Machine-learning estimates, not calculations

When the cubic TmAu(111)/cubic BaSnO3(100) interface is calculated with ML-predicted r2SCAN+rVV10 (remark: this method failed a lab check: work of separation), the work of separation is 3.27 J/m².
When the orthorhombic ScAlN2(010) [wurtzite (10-10)]/hexagonal BaAgSb(0001) interface is calculated with ML-predicted r2SCAN+rVV10, the work of separation is 0.81 J/m².